KLi2Sb (Fm-3m, cubic), for T = 300 K by ML-r²SCAN => κ_L (isotopically pure) 2.9 W/(m·K)
BaAl2Te4 (I422, tetragonal), temperature: 300 by ML-r²SCAN+rVV10 => average lattice thermal conductivity κ_L at 300 K without isotope scattering (Boltzmann transport equation, r2SCAN) 2.0 W/(m·K)
SrMnO2Br (Cmcm, orthorhombic), for T = 300 K by ML-r²SCAN+U => κ_L (isotopically pure) 6 W/(m·K)
SrGd2Se4 (I-42d, tetragonal), for T = 300 K by ML-r²SCAN+rVV10 => κ_L (isotopically pure) 1.3 W/(m·K)